{"compound": "Cd₃AgPS₆", "space_group": "Cc", "system": "at 300 K", "method": "ML-r2SCAN", "median free path of the heat carriers [nm]": 34.6}